ML-r²SCAN gives B8BeGa7Mo3 in Cmcm, orthorhombic a resistivity at 300 K of 29.9 μΩ cm.

ML-r²SCAN predicts that Cu2PbSeS in P212121 has an electron effective mass of 0.55 m_e.

ML-r²SCAN+rVV10 predicts that amorphous Zn41Ni26Al24In9 oxide (remark: a learned potential made the glass) has a Young's modulus of 104 GPa.

ML-r²SCAN gives amorphous Hf78Nb3Cu3B16 (remark: a learned potential made the glass) a density of 13.01 g/cm³.

ML-r²SCAN predicts that Hf3Ni12Sc in Im-3m, cubic has a bulk modulus of 190 GPa.

ML-r²SCAN predicts that amorphous 90.1HfO2·4.7Sc2O3·5.2SiO2 (remark: a learned potential made the glass) has a static dielectric constant of 18.3.

ML-HSE06 gives LuN2Re in I-42d, tetragonal a predicted band gap of 0.00 eV.

ML-r²SCAN with HSE06's shift gives amorphous 84SiO2·6.4P2O5·9.6MgO (remark: a learned potential made the glass; this method failed a lab check) a predicted Tauc gap of 7.38 eV.

ML-r²SCAN predicts that AsCdO4Sn in R3m, rhombohedral has a bulk modulus of 55 GPa.

ML-r²SCAN with HSE06 band edges gives Mo3Ga on AlSb(110) (remark: this method failed a lab check) an electron barrier of 0.87 eV.

ML-r²SCAN on a learned potential's paths gives Pd vacancy diffusion in GdGePd in Pmmn, orthorhombic (path: the easiest) a migration barrier of 1.38 eV.

ML-r²SCAN predicts that HfIr3 in contact with c-BN (001) has an interface energy of 3.91 J/m².